Calculated results with some random noise added

At the approximate hybrid DFT (HSE06) level, substitutional silicon on the hafnium site next to substitutional silicon on the hafnium site in ferroelectric orthorhombic HfO2 (remark: the host may rearrange around Si_Hf–Si_Hf(+2)) shows a binding energy of the complex (energy released on pairing) for (Si_{Hf}-Si_{Hf})[2+] from Si_{Hf}[+] + Si_{Hf}[+] of 0.56 eV.